These calculated values have been blurred a little, so none is exact

{"formula": "SiC", "sg": "F-43m", "case": "Ge migration by the interstitial mechanism, 3C, charge +4", "xc": "approximate r2SCAN meta-GGA", "migration barrier (in all three dimensions) [eV]": 4.13}